# Machine-learning estimates

* Al48HfSn11O96 (C2/m): ML-HSE06 predicted band gap 5.2 eV
* Mo2AlTlO8 (P-3m1): ML-HSE06 predicted band gap 5.2 eV
* Sn5FePaSr2 (P-3m1): ML-HSE06 with spin-orbit coupling predicted band gap 0.0 eV
* Mo2FeNa3O9 (Cmcm): ML-HSE06 predicted band gap 3.8 eV
* InAg2SbO6 (P2_1): ML-HSE06 predicted band gap 1.5 eV
* TiAg2K2Se4 (C222): ML-HSE06 predicted band gap 2.1 eV
* MgSiAs2 (P-4m2): ML-HSE06 predicted band gap 0.8 eV
* Al4Mg3BaTe10 (R-3m): ML-GW (G0W0 from r²SCAN) predicted band gap 2.4 eV
* Cr2AsPO7 (C2/m): ML-HSE06 predicted band gap 3.5 eV
* Rb2SrNpSc4Se6S4 (P21): ML-HSE06 predicted band gap 2.1 eV
* YScTeIOF (P-1): ML-HSE06 predicted band gap 1.9 eV
* GaSc7Ag8Ra16O32 (I4/mmm): ML-HSE06 predicted band gap 3.1 eV